ML-r²SCAN predicts that Ca₃LaScCo₄Ge₅ (P1̄, no. 2) has an intrinsic resistivity at 300 K of 106 micro-ohm cm.
ML-r2SCAN+U gives SrMnF₆ (R3̄m, no. 166) (remark: without LO-TO splitting) a highest Γ-point phonon frequency of 652 1/cm.